Machine-learning estimates, not calculations

Calculations on Si-vacancy-assisted migration of Si-site Ti in 4H-silicon carbide (+1 charge state) with surrogate DFT-r2SCAN yield a migration barrier of 5.26 eV.
Calculations on a nearest-neighbor $\mathrm{Va_{Hf}}$–$\mathrm{N_{i}}$ pair in monoclinic hafnia (P2$_{1}$/c) with ML-estimated DFT-HSE06 yield a binding energy of the complex (positive = bound) for $\mathrm{Va_{Hf}}^{4-}$ + $\mathrm{N_{i}}^{2+}$ → ($\mathrm{Va_{Hf}}$-$\mathrm{N_{i}}$)$^{2-}$ of 4.74 eV.
With surrogate DFT-HSE06, we obtain for a nearest-neighbor $\mathrm{N_{Al}}$–$\mathrm{Si_{N}}$ pair in aluminum nitride a binding energy of the complex (positive = bound) for neutral defects of 4.22 eV.
With ML-estimated DFT-r2SCAN, we obtain for Be migration by the vacancy mechanism in ZrO2 (P21/c) (monoclinic, on Zr's site, paired with a vacancy of Zr, charge -6) a migration barrier of 1.83 eV.